ML-r2SCAN+rVV10 gives In₂S₄Te (I4/m) (at a temperature of 300 K) an isotopically pure lattice thermal conductivity of 4 W/(m K).
ML-PBEsol predicts that Sc5Pd (C2/m) has a bulk modulus of 67 GPa.
ML-r2SCAN with HSE06 band edges gives MgCu₂ in contact with GaP(001) (remark: this method failed a lab check) an electron barrier of 1.1 eV.
ML-r2SCAN+rVV10 predicts that Al₅CuS₈ (P6₃22) has a mean lattice thermal conductivity with one isotope of each element at 300 K by the Boltzmann equation in r2SCAN of 6 W/(m K).
ML-r2SCAN predicts that a largely disordered CdIn/HfO₂ stack, interfacial oxygen 7 nm⁻² (remark: a learned potential made the glass) has a unrelaxed work of separation of 3.3 J/m².
ML-r2SCAN+rVV10 gives amorphous Zr54Fe46 oxide (remark: a learned potential made the glass) a density of 5.4 g/cm³.
ML-r2SCAN predicts that the interchange of one Y atom and one Sr atom in O₆Sr₃Y₂ (I4/mmm) (charge: 0) has an energy to exchange two nearby atoms of 0.7 eV.
an ML model of a dielectric-dependent hybrid + SOC gives SrZr0.75Sn0.25O3/Ba0.5Ca0.5Zr0.25Hf0.75O3 on Ba0.5Sr0.5TiO3(001) (remark: this method failed a lab check) a hole barrier from the first layer into the second of -0.1 eV.
ML-r2SCAN with hybrid band edges gives amorphous Ga0.6Ti0.4O1.7 on 4H-SiC (remark: a learned potential made the glass; this method failed a lab check) an electron barrier of 0.0 eV.
ML-r2SCAN+rVV10 with HSE06 band edges predicts that GaP(110) on top of In₂Ge₂O₇(110) has a valence offset (film less substrate) of 3.0 eV.
ML-HSE06 predicts that the (1 0 0) facet of F₆HfZn (Fm3̄m) (from the bulk band edges) has an ionization potential of 11.5 eV.
ML-r2SCAN+rVV10 gives monolayer ZrNCl on Zn(0001) a unrelaxed work of separation of 0.3 J/m².